Output of a DFT surrogate for known or invented materials (not first-principles results).

We ran ML-r²SCAN+rVV10 on the CsCl(110) (Pm-3m)/Dy2O3(110) (Ia-3) interface (remark: this method failed a lab check) and found that its work of separation is 0.61 J/m².
We ran ML-r²SCAN+rVV10 on F-43m YNiSb(100) on Fd-3m Si(110), fit 2 (remark: this method failed a lab check) and found that its work of separation is 2.12 J/m².
When the Pd3S(001) (Cmcm)/YGaO3(11-20) (P63cm) interface is calculated with ML-r²SCAN+rVV10 (remark: this method failed a lab check), the work of separation is 1.23 J/m².
We ran ML-r²SCAN+rVV10 on the K2PdCl6(100) (Fm-3m)/SiO2(10-11) (P3221) interface, lattice match 2 (remark: this method failed a lab check) and found that its work of separation is 0.79 J/m².
When the Ca4Al6O13(100) (I-43m)/NbRuSb(100) (F-43m) interface, lattice match 2 is calculated with ML-r²SCAN+rVV10 (remark: this method failed a lab check), the work of separation is 1.29 J/m².
We ran ML-r²SCAN+rVV10 on P42/mnm RuO2(110) on P4/mmm TiAl(001) (remark: this method failed a lab check) and found that its work of separation is 6.27 J/m².
We ran ML-r²SCAN+rVV10 on the TmIn3(100) (Pm-3m)/HfO2(101) (P42/nmc) interface, lattice match 2 (remark: this method failed a lab check) and found that its work of separation is 1.37 J/m².
We ran ML-r²SCAN+rVV10 on the V3Ge(100) (Pm-3n)/Se(10-10) (P3121) interface, lattice match 2 (remark: this method failed a lab check) and found that its work of separation is 3.84 J/m².
We ran ML-r²SCAN+rVV10 on the Cu2O(111) (Pn-3m)/Zn2SnO4(101) (Imma) [spinel (111)] interface (remark: this method failed a lab check) and found that its work of separation is 1.57 J/m².
When the InGaAs2(100) (P-4m2) [zincblende (110)]/TiC(100) (Fm-3m) interface is calculated with ML-r²SCAN+rVV10 (remark: this method failed a lab check), the work of separation is 1.02 J/m².
When the SiO2(110) (I-42d)/ZnGa2O4(100) (Fd-3m) interface, lattice match 2 is calculated with ML-r²SCAN+rVV10 (remark: this method failed a lab check), the work of separation is 2.99 J/m².
When the Ir(110) (Fm-3m)/AlP(11-20) (P63mc) interface is calculated with ML-r²SCAN+rVV10 (remark: this method failed a lab check), the work of separation is 3.82 J/m².
When the C(0001) (P63/mmc)/GaAs(110) (F-43m) interface is calculated with ML-r²SCAN+rVV10 (remark: this method failed a lab check), the work of separation is 0.24 J/m².
We ran ML-r²SCAN+rVV10 on the Co2FeAl(111) (Fm-3m)/SiO2(110) (I-42d) interface, lattice match 2 (remark: this method failed a lab check) and found that its work of separation is 2.04 J/m².
We ran ML-r²SCAN+rVV10 on the BN(0001) (P63/mmc)/K2S(111) (Fm-3m) interface (remark: this method failed a lab check) and found that its work of separation is 0.23 J/m².
We ran ML-r²SCAN+rVV10 on the KF(100) (Fm-3m)/Rb2TeCl6(110) (Fm-3m) interface (remark: this method failed a lab check) and found that its work of separation is 0.18 J/m².